We used a machine-learned model to estimate what the named method would give for every value below; these are not calculations or measurements. Some random noise has been added.

Turning to the nearest-neighbour pair of Fe at an interstitial site and the Ni interstitial in diamond, the surrogate HSE06 association energy (energy released on pairing, with all species neutral) amounts to about 4.36 eV.
Density functional theory with surrogate HSE06 puts the pair stabilization energy (energy saved by combining two neutral defects into a neutral complex) for Na substituting for Sc paired with one C atom in place of a host Sc atom at nearest-neighbour distance in Sc2O3 (Ia-3) at 4.93 eV.
This section concerns an extra H atom on the monolayer adjacent to one Si atom in place of a host Se atom in monolayer MoSe2, whose binding energy (separated minus paired, all defects neutral) in surrogate HSE06 is 2.66 eV.
Method: surrogate HSE06; property: pairwise binding energy; structure: Y occupying one Si site immediately neighbouring a single H atom replacing C in 3C-SiC (remark: all defects neutral); value: 3.21 eV.
Property: defect-pair binding energy; system: the first-neighbour pair formed by substitutional C on the Si site and the Fe interstitial in zircon, ZrSiO4 (remark: all defects neutral); surrogate HSE06 value: 1.61 eV.
For reference, the surrogate HSE06 binding energy (drop in energy from two distant neutral defects to one neutral pair) for the nearest-neighbour pair of Sb substituting for Ga and a single Si atom replacing Ga in Ga2O3 is -0.5 eV.
Question: For an extra Nb atom between lattice sites with a single Ge atom replacing W as its nearest neighbour in WSe2 (P63/mmc), what is the association energy (energy released on pairing, with all species neutral) in surrogate HSE06? Answer: 3.8 eV.
[surrogate HSE06] The defect binding energy (pair and separate parts all uncharged, positive means bound) for W occupying one B site adjacent to B at an interstitial site in cubic BN is 0.18 eV.
Surrogate HSE06 | SiC (F-43m) containing Fe occupying one Si site and an interstitial C atom as nearest neighbours | pair binding energy (energy of the isolated neutral defects minus that of the neutral pair) | 2.5 eV
[surrogate HSE06] The neutral binding energy (referenced to the two isolated neutral defects, positive if pairing is favoured) for the Cu_i defect directly beside the Fe_i defect in bixbyite Sc2O3 is 0.1 eV.
Turning to a complex of La on the Sn sublattice and one vanadium atom in an interstitial position at nearest-neighbour separation in SnO2 (P42/mnm), the surrogate HSE06 association energy (energy released on pairing, with all species neutral) amounts to 3.8 eV.
For reference, the surrogate HSE06 pairing energy (isolated neutral defects minus neutral pair, positive if bound) for cubic BN in which the B vacancy has captured interstitial Ni is 11.6 eV.
Note that the surrogate HSE06 binding energy (neutral pair relative to its separate neutral parts, positive if bound) for Si2N2O with Cd on the Si sublattice sitting right next to interstitial Sc is 6.7 eV.
The surrogate HSE06 result for the pairing energy (isolated neutral defects minus neutral pair, positive if bound) of an extra Co atom between lattice sites as a nearest neighbour of Ni at an interstitial site in cuprite Cu2O is about 1.8 eV.
The surrogate HSE06 neutral-state binding energy for a complex of substitutional H on the O site and one H atom in place of a host O atom at nearest-neighbour separation in La2O3 (P-3m1) is about 0.0 eV.
As for monoclinic HfO2 containing the Au interstitial and Br substituting for O as nearest neighbours, the binding energy (separated minus paired, all defects neutral) with surrogate HSE06 comes out at 2.9 eV.
Estimated defect-defect binding energy for the Ag_Zn substitutional defect directly beside an interstitial Co atom in ZnTe (F-43m) (remark: all defects neutral) (surrogate HSE06): about 2.2 eV.
